Machine-learning estimates, not calculations

Q: What does surrogate r2SCAN+rVV10 give for Pm-3m TiIr3(110) on Fm-3m Co2FeSi(110)?
A: The W_sep is 5.26 J/m2.

Task: estimate the surrogate r2SCAN+rVV10 result for Hf2Te(100) deposited on ThP(100).
Answer: W_sep 1.39 J/m2

Task: estimate the surrogate r2SCAN+rVV10 result for cubic CuI(100) deposited on AlSb(110).
Answer: W_sep 0.42 J/m2

Q: What does surrogate r2SCAN+rVV10 give for Y2BiO2(101) deposited on Ru(0001)?
A: The W_sep is 1.93 J/m2.

Q: What does surrogate r2SCAN+rVV10 give for Hf(0001) on a scheelite-structured SrMoO4(112) substrate (remark: this method failed a lab check: a work of adhesion's change between two substrates)?
A: The W_sep is 2.45 J/m2.

Task: estimate the surrogate r2SCAN+rVV10 result for TiC(100) deposited on RbCaF3(110) (remark: this method failed a lab check: work of separation).
Answer: W_sep 0.66 J/m2

Q: What does surrogate r2SCAN+rVV10 give for CoPt(101) deposited on TaIr3(111)?
A: The W_sep is 4.97 J/m2.

Q: What does surrogate r2SCAN+rVV10 give for NbRu(110) deposited on α-W(100)?
A: The W_sep is 5.76 J/m2.

Task: estimate the surrogate r2SCAN+rVV10 result for ScAlO3(100) deposited on Rb2PbCl6(110).
Answer: W_sep 0.42 J/m2

Q: What does surrogate r2SCAN+rVV10 give for P21/c Pb2O3(100) on F-43m AlAs(110)?
A: The W_sep is 1.61 J/m2.

Task: estimate the surrogate r2SCAN+rVV10 result for LaRh2(111) deposited on Ag(100).
Answer: W_sep 2.1 J/m2

Task: estimate the surrogate r2SCAN+rVV10 result for LaRh(010) deposited on SrHg(111).
Answer: W_sep 1.3 J/m2

Q: What does surrogate r2SCAN+rVV10 give for Pm-3m CoGa(110) on Fm-3m Ir(110)?
A: The W_sep is 4.86 J/m2.

Q: What does surrogate r2SCAN+rVV10 give for Ru(0001) on a scheelite-structured BaWO4(001) substrate (remark: this method failed a lab check: a work of adhesion's change between two substrates)?
A: The W_sep is 0.92 J/m2.

Q: What does surrogate r2SCAN+rVV10 give for Nb3Al2C(100) deposited on NaF(100) (remark: this method failed a lab check: work of separation)?
A: The W_sep is 0.85 J/m2.

Q: What does surrogate r2SCAN+rVV10 give for P63/mmc TiSe(10-10) on P-6m2 WN(0001)?
A: The W_sep is 3.24 J/m2.